Calculated results with some random noise added

approximate HSE06 run on HfO2 in Pca21, F on O's site next to interstitial H finished: binding energy Eb (neutral pair from neutral constituents, isolated defects minus complex) = 3.59 eV
approximate HSE06 run on wurtzite AlN in P6₃mc, hexagonal, Be on the Al site complexed with Ti on the Al site finished: binding energy Eb ((Be_Al–Ti_Al)⁰ from Be_Al⁻¹ + Ti_Al⁺¹, isolated defects minus complex) = 0.77 eV
approximate HSE06 run on quartz (SiO₂) in P3₂21, trigonal, C on the Si site complexed with an O monovacancy (remark: C_Si–v_O(0) may not be converged; C_Si–v_O(0) has rearranged away from the named sites) finished: binding energy Eb ((C_Si–V_O)⁰ from C_Si⁰ + V_O⁰, isolated defects minus complex) = 0.9 eV
approximate HSE06 run on tetragonal SrTiO₃ in I4/mcm, tetragonal, Mg on the Ti site complexed with Nb on the Ti site (remark: sensitive to the host's soft mode; the perfect host can distort, which the reference lacks; the host may rearrange around Mg_Ti(0)) finished: binding energy Eb (neutral pair from neutral constituents, isolated defects minus complex) = 2.08 eV